Surrogate-model predictions

compound  symmetry  system  method  remark  result
monoclinic HfO2  P21/c  Al on Hf's site next to Cd on Hf's site  estimated HSE06  -  binding energy (Al_{Hf}^- + Cd_{Hf}^0 -> (Al_{Hf}-Cd_{Hf})^-, positive = bound) 1.22 eV
3C-SiC  F-43m, cubic  substitutional germanium on the silicon site paired with the carbon vacancy  surrogate HSE06  shallow levels aren't counted  charge-state transition level (2+/+) referenced to the VBM 1.7 eV
Al2O3  C2/m  Fe migration by the interstitial mechanism, θ-phase, charge +2  surrogate r2SCAN  -  migration barrier 0.52 eV